| formula | space group | case | method | remark | result |
|---|---|---|---|---|---|
| MgZr on amorphous HfO2 with 7 O/nm² between them | - | - | ML-DFT (r2SCAN) | a learned potential made the glass | unrelaxed work of separation 3.22 J/m² |
| SnSe (100) [Pnma] deposited on MgF$_{2}$ (100) [P4$_{2}$/mnm] | - | - | ML-r2SCAN+rVV10 with HSE06 band edges | - | valence offset (film less substrate) 6.70 eV |
| CaInF$_{5}$ | C2/c, #15 | $\mathrm{Ca_{In}}$ | ML-hybrid DFT (HSE06) | further charges may be stable | transition level above valence band (0/-1) 1.69 eV |
| Pb$_{3}$SeS$_{2}$ | I4/mmm, #139 | - | ML-hybrid DFT (HSE06) | - | estimated band gap 0.75 eV |